Approximate values from a learned model for known or invented materials (not calculations):

Pnma BaBr2(001) on P63/mmc MoTe2(0001) by ML-r2SCAN+rVV10 (remark: this method failed a lab check) => work of separation 0.25 J/m^2